Estimated by a model fitted to DFT

A complex of a nitrogen substitutional on oxygen and a selenium substitutional on oxygen in monoclinic O2Zr (P21/c, monoclinic) was studied in ML-predicted HSE06, where its complex binding energy for neutral pair from neutral constituents (positive if bound) equals 0.56 eV.
Within ML-HSE06, a complex of a germanium substitutional on zinc and a strontium substitutional on zinc in zinc-blende SZn (F-43m, cubic) is found to have a complex binding energy for Ge_Zn⁺² + Sr_Zn⁰ -> (Ge_Zn-Sr_Zn)⁺² (positive if bound) of 0.19 eV.